Machine-learning estimates, not calculations

formula & functional & remark & work of separation (WoS) [J/m^2] \\
\hline
Cmcm VB(010) on Pnma TlF3(010) & ML-predicted r2SCAN+rVV10 & this method failed a lab check: work of separation & 5.4 \\
film of hexagonal close-packed Os(10-11) on β-Zr$_{2}$N$_{2}$S(0001) & ML-predicted r2SCAN+rVV10 & this method failed a lab check: work of separation & 2.8 \\
Cmcm Nb2B3(010) on P63/mmc Tc(10-10) & ML-predicted r2SCAN+rVV10 & - & 4.7 \\
film of hexagonal LaCu$_{2}$(10-10) on cubic NiAl(110) & ML-predicted r2SCAN+rVV10 & - & 2.7 \\
film of NaCl-type PaN(100) on cubic Laves phase YRh$_{2}$(100) & ML-predicted r2SCAN+rVV10 & - & 3.3 \\
film of rhombohedral NdAlO$_{3}$(10-14) on rhombohedral ZnTiO$_{3}$(10-14) & ML-predicted r2SCAN+rVV10 & - & 2.1 \\
Pm-3m VRh3(110) on P63/mmc Re(0001) & ML-predicted r2SCAN+rVV10 & - & 4.8 \\
film of tetragonal YSi$_{2}$(103) on orthorhombic Y$_{4}$C$_{5}$(110) & ML-predicted r2SCAN+rVV10 & - & 1.7 \\